A fitted model's guesses:

[ML-r2SCAN meta-GGA] Y-Mg-Ag-Al compound YMgAgAl (space group F-43m, #216): speed of sound (longitudinal) = 4.8 km s⁻¹
[ML-r2SCAN meta-GGA] Ba16Hf32CoCu24Au7 (space group P-4m2): speed of sound (longitudinal) = 3.2 km s⁻¹